Values estimated by a neural network for real and hypothetical materials (not calculations)

* Tc4CoSi2 (space group P63/m): ML-DFT-r2SCAN maximum Drude plasma frequency 3.31 eV
* La2Al2Ge3 (space group C2/m): ML-DFT-r2SCAN Debye temperature θ_D 297 K
* Y6CS5 (space group C2/m): ML-DFT-r2SCAN Fermi velocity v_F (rms) 6.50 ×10⁵ m/s
* Mg2ZnN2 (space group I4/mmm), neutral missing Mg atom, magnesium-rich environment: ML-DFT-r2SCAN unrelaxed formation energy E_f 6.0 eV